Estimated by a model fitted to DFT

Within ML-estimated HSE06, a W dopant on a Hf site adjacent to a C dopant on an O site in monoclinic HfO2 (P21/c) (remark: shallow levels aren't counted) is found to have a (3-/2-) CTL below the CBM of 0.05 eV.